| Formula | Space group | System | Theory | Remark | Result |
|---|---|---|---|---|---|
| C10H22Br2N10NiS2 | P-1, no. 2 | - | ML-r2SCAN+rVV10 | - | hole mass 14.7 m_e |
| gold | - | dilute-limit Fe incorporation | ML-r2SCAN | - | heat of solution from its element 0.48 eV |
| Ca4Zn3F14 (calcium zinc fluoride) | P-62m, no. 189 | - | ML-HSE06 | - | electronic permittivity 2.24 |
| Mg2O9Ti2 | C2/c, no. 15 | - | ML-r2SCAN | - | bulk modulus 90 GPa |
| TlAgThBr6 (thallium silver thorium bromide) | P-31c, no. 163 | - | ML-HSE06 | - | estimated band gap 4.16 eV |
| AsPSb2 | R3m, no. 160 | - | ML-HSE06 | - | estimated band gap 0.00 eV |
| ZnPtCrO3 (zinc platinum chromium oxide) | P3m1, no. 156 | (01-12) surface plane | ML-r2SCAN | - | work function 4.55 eV |
| Ag4Au4La2Nb3Po2 | P-43m, no. 215 | - | ML-r2SCAN | - | bulk modulus 92 GPa |
| InAlP (In fraction 0.125)/In0.5Al0.125Ga0.375As heterostructure (substrate: GaAs(001)) | - | - | ML-HSE06 + SOC | this method failed a lab check | hole barrier from the first layer into the second -0.95 eV |
| SnBr3·6H2O | C2/c, no. 15 | - | ML-r2SCAN+U+rVV10 | - | mean electron effective mass 0.97 electron masses |
| C18H15ClN2 | Pmmm, no. 47 | (001) surface plane | ML-r2SCAN+rVV10 | - | surface energy 0.10 J/m² |
| TiTe2–single-layer WSSe (S side down) interface | - | - | ML-r2SCAN+rVV10 with HSE06 band edges | this method failed a lab check | electron barrier 0.96 eV |
| Hf-Ni-Ir compound Hf3Ni9Ir4 | Cccm, no. 66 | (Ir_Hf + Hf_Ir) defect complex, charge: 0 | ML-r2SCAN | - | energy to exchange two nearby atoms 1.62 eV |
| Li4P2S6 | P-3m1 | F on S's site | ML-r2SCAN with HSE06 band edges | further charges may be stable | transition level above valence band (+1/0) 1.52 eV |
| Y3Bi5O12 (yttrium bismuth oxide) | I-43m, no. 217 | - | ML-r2SCAN and HSE06 | - | electronic permittivity 4.58 |
| NbTa on amorphous SiO2 | - | - | ML-r2SCAN | a learned potential made the glass; this method failed a lab check | effective work function 3.97 eV |
| amorphous Al59Ba24Si17 oxynitride with 34% N | - | - | ML-r2SCAN | a learned potential made the glass | static dielectric constant 10.7 |
| lanthana | Ia-3, no. 206 | substitutional N on the O site | ML-HSE06 | further charges may be stable | transition level above valence band (0/-1) 2.23 eV |
| Mg2Au5Co | Pbam | - | ML-r2SCAN | - | plasma frequency 4.19 eV |
| BaO8P2Si | C2/m, no. 12 | substitutional H on the O site | ML-HSE06 | further charges may be stable | transition level above valence band (0/-1) 4.51 eV |
| SrPtZn2 | Cmcm | - | ML-r2SCAN | - | plasma frequency 4.53 eV |
| Hf-Pd-Zn compound Hf8Pd3Zn | P4/mmm, no. 123 | - | ML-r2SCAN | - | plasma frequency 3.80 eV |
| RbBa7La4Nb4O24 | P-43m | neutral O vacancy, O-rich | ML-r2SCAN | - | formation energy -0.05 eV |
| HfC | P-6m2 | - | ML-LDA | - | bulk modulus 255 GPa |
| Rb3AcF6 (rubidium actinium fluoride) | R3, no. 146 | (01-12) surface plane | ML-r2SCAN | - | ionization potential 6.31 eV |
| TiN (001)/X1 oxyorthosilicate-structured La2SiO5 (100) | - | - | ML-r2SCAN+rVV10 | this method failed a lab check | work of separation 1.11 J/m² |
| a-In19Ta34Te47 | - | - | ML-r2SCAN+rVV10 | a learned potential made the glass | density 8.52 g/cm³ |
| VSn2/AlP (001) metal-semiconductor junction | - | - | ML-r2SCAN with HSE06 band edges | this method failed a lab check | electron barrier 0.78 eV |
| K3O10ReSi3 | P-1, no. 2 | - | ML-HSE06 | - | estimated band gap 2.13 eV |
| gadolinium niobate | P2/c, no. 13 | at 300 K | ML-r2SCAN | - | isotopically pure lattice thermal conductivity 6.5 W/(m K) |
| cubic Ca (110)/tetragonal Pb2ZrTiO6 (100) [perovskite (110)] interface | - | - | ML-r2SCAN+rVV10 with HSE06 band edges | this method failed a lab check | electron barrier 0.41 eV |
| Mg-Sc-Ga-Cu compound Mg9Sc3Ga12Cu4 | R3m, no. 160 | - | ML-r2SCAN | - | plasma frequency 3.66 eV |